Machine-learning estimates, not calculations

α-Al2O3, S on the O site paired with a missing O atom
functional: ML-predicted HSE06
remark: shallow levels aren't counted
-1/-2 ionization level above the VBM: 7.68 eV